Estimates, from a fitted model

For each compound: ML-estimated static dielectric constant; ML-estimated thermal conductivity k [W/(m K)]; ML-estimated mean atomic volume [Å³]; ML-estimated Debye temperature Θ_D [K]
Y$_2$I$_4$O$_{13}$ | 10.5 1.43 15.1 260
VIn$_{0.86}$Bi$_{0.14}$O$_4$ | 14.7 3.43 13.5 380
Co$_3$LaSrO$_7$ | 17.5 3.69 11.7 420
Li1.6Ag0.4MoO4 (Fd-3m) | 8.6 1.64 11.9 360
NiMg$_5$Se$_6$ | 14.0 1.82 21 310
Tm$_4$Br$_2$O$_5$ | 12.0 3.24 17.0 280
Na$_2$MnCaO$_4$ | 11.5 3.09 11.7 540
Eu$_3$ClO$_4$ | 14.3 3.85 16.2 320